* crystalline Ni3Ir/amorphous ZrO2, with 4.5 O/nm² at the interface: ML-r2SCAN (remark: a learned potential made the glass) work per unit area to separate the interface without relaxation 2.17 J m⁻²
* crystalline TcPt/amorphous HfO2: ML-r2SCAN (remark: a learned potential made the glass) work per unit area to separate the interface without relaxation 2.06 J m⁻²
* largely disordered Al3Be/amorphous ZrO2: ML-r2SCAN (remark: a learned potential made the glass) work per unit area to separate the interface without relaxation 2.42 J m⁻²
* Ti3Au/amorphous ZrO2: ML-r2SCAN (remark: a learned potential made the glass) work per unit area to separate the interface without relaxation 3.84 J m⁻²
* crystalline W3Lu/amorphous ZrO2, with 4.5 O/nm² at the interface: ML-r2SCAN (remark: a learned potential made the glass) work per unit area to separate the interface without relaxation 4.08 J m⁻²
* crystalline Zr3Sc on amorphous ZrO2: ML-r2SCAN (remark: a learned potential made the glass) work per unit area to separate the interface without relaxation 4.58 J m⁻²
* crystalline Cr3Mo on amorphous HfO2: ML-r2SCAN (remark: a learned potential made the glass) work per unit area to separate the interface without relaxation 2.97 J m⁻²
* crystalline Pd3W/amorphous ZrO2, with 7 O/nm² at the interface: ML-r2SCAN (remark: a learned potential made the glass) work per unit area to separate the interface without relaxation 2.57 J m⁻²
* Be3Mo on amorphous Al2O3: ML-r2SCAN (remark: a learned potential made the glass) work per unit area to separate the interface without relaxation 2.69 J m⁻²
* crystalline Os3Nb/amorphous ZrO2: ML-r2SCAN (remark: a learned potential made the glass) work per unit area to separate the interface without relaxation 2.94 J m⁻²
* Re3Mn/amorphous HfO2: ML-r2SCAN (remark: a learned potential made the glass) work per unit area to separate the interface without relaxation 2.85 J m⁻²
* Ag3Mo/amorphous HfO2, with 2 O/nm² at the interface: ML-r2SCAN (remark: a learned potential made the glass) work per unit area to separate the interface without relaxation 1.79 J m⁻²